Rough figures, taken from calculations and perturbed at random.

In the approximate dielectric-dependent hybrid with spin–orbit coupling description of KTa0.5Sb0.5O3/KTaO3 on AgNbO3(001) (remark: this method failed a lab check: barrier for electrons), the conduction-band offset (KTaO3 minus KTa0.5Sb0.5O3) is -1.53 eV.
At the approximate dielectric-dependent hybrid with spin–orbit coupling level, the conduction-band offset (Ca0.5Pb0.5HfO3 minus PbSnO3) for PbSnO3/Ca0.5Pb0.5HfO3 on PbSnO3(001) (remark: this method failed a lab check: barrier for electrons) is 1.93 eV.
Note that the approximate HSE06 with spin–orbit coupling conduction-band offset (In0.375Ga0.625P minus Al0.875Ga0.125As) for the junction between AlGaAs (87.5% Al) and InGaP (37.5% In), strained to GaAs (001) is 0.0 eV.
The conduction-band offset (Al0.5625Ga0.4375Sb minus InAs0.6875Sb0.3125) obtained with approximate HSE06 with spin–orbit coupling for the junction between InAsSb (31.25% Sb) and AlGaSb (56.25% Al), strained to InAs0.6875Sb0.3125 (001) (remark: a layer has next to no gap) is 1.0 eV.
The approximate HSE06 with spin–orbit coupling conduction-band offset (InP minus In0.5625Al0.25Ga0.1875As) for the junction between In0.5625Al0.25Ga0.1875As and InP, strained to InP (001) is about 0.03 eV.
The approximate HSE06 with spin–orbit coupling data give the conduction-band offset (Ge minus Hg0.125Zn0.6875Cd0.1875S0.3125Se0.6875) for the junction between Hg0.125Zn0.6875Cd0.1875S0.3125Se0.6875 and Ge, strained to Ge (110) (remark: this method failed a lab check: barrier for electrons) as 0.48 eV.
Approximate HSE06 with spin–orbit coupling puts the conduction-band offset (GaAs0.25P0.75 minus GaAs0.8125P0.1875) for the junction between GaAsP (18.75% P) and GaAsP (75% P), strained to GaAs0.8125P0.1875 (001) at 0.0 eV.
We report the approximate HSE06 with spin–orbit coupling conduction-band offset (CdSe0.75Te0.25 minus Hg0.6875Mg0.3125Se) for the junction between HgMgSe (68.75% Hg) and CdSeTe (25% Te), strained to GaSb (110) as 0.48 eV.
The approximate HSE06 with spin–orbit coupling result for the conduction-band offset (In0.125Ga0.875As0.5625Sb0.4375 minus Al0.375Ga0.625As0.5625Sb0.4375) of the junction between Al0.375Ga0.625As0.5625Sb0.4375 and In0.125Ga0.875As0.5625Sb0.4375, strained to InP (001) is about -0.4 eV.
The entry for the junction between LaScO3 and Sr0.5Pb0.5ZrO3, strained to Sr0.5Pb0.5ZrO3 (001) (remark: this method failed a lab check: barrier for electrons) records the approximate dielectric-dependent hybrid with spin–orbit coupling conduction-band offset (Sr0.5Pb0.5ZrO3 minus LaScO3) as -1.29 eV.
Entry for the junction between InP and InGaAs (43.75% In), strained to InP (001): approximate HSE06 with spin–orbit coupling conduction-band offset (In0.4375Ga0.5625As minus InP) = about -0.2 eV.
For AlN/Al0.875Ga0.125N on AlN(0001), the approximate HSE06 with spin–orbit coupling conduction-band offset (Al0.875Ga0.125N minus AlN) is 0.07 eV.
Approximate dielectric-dependent hybrid with spin–orbit coupling puts the conduction-band offset (NaSbO3 minus KTaO3) for the junction between KTaO3 and NaSbO3, strained to Ba0.5Pb0.5Ti0.25Ge0.75O3 (001) (remark: this method failed a lab check: barrier for electrons) at -0.88 eV.
When the junction between ZnSSe (50% Se) and Ge, strained to GaAs0.8125P0.1875 (110) (remark: this method failed a lab check: barrier for electrons) is treated with approximate HSE06 with spin–orbit coupling, the conduction-band offset (Ge minus ZnS0.5Se0.5) is about -0.2 eV.
The approximate dielectric-dependent hybrid with spin–orbit coupling result for the conduction-band offset (β-Al0.25Ga1.75O3 minus β-Al1.5Ga0.5O3) of the junction between β-(Al0.75Ga0.25)2O3 and β-(Al0.125Ga0.875)2O3, strained to β-Al1.5Ga0.5O3 (010) is -1.4 eV.
The predicted conduction-band offset (KTaO3 minus Sr0.5Pb0.5Sn0.75Ti0.25O3) for the junction between Sr0.5Pb0.5Sn0.75Ti0.25O3 and KTaO3, strained to KTaO3 (001) (remark: this method failed a lab check: barrier for electrons), using approximate dielectric-dependent hybrid with spin–orbit coupling, is -1.17 eV.
Note on the junction between In0.375Ga0.625As0.25P0.75 and GaAs, strained to GaAs (001): conduction-band offset (GaAs minus In0.375Ga0.625As0.25P0.75) with approximate HSE06 with spin–orbit coupling is -0.02 eV.
The approximate HSE06 with spin–orbit coupling prediction for the conduction-band offset (AlAs0.1875P0.8125 minus GaP) of the junction between GaP and AlAsP (81.25% P), strained to Al0.3125Ga0.6875P (001) is -0.66 eV.
